# Values estimated by a neural network for possibly hypothetical materials

| Crystal | Method | Remark | Hole barrier from the first layer into the second [eV] |
|---|---|---|---|
| GaAs/Al0.0625In0.9375P on a (001) Al0.3125Ga0.6875As substrate | ML-HSE06 + spin-orbit coupling | this method failed a lab check | 0.33 |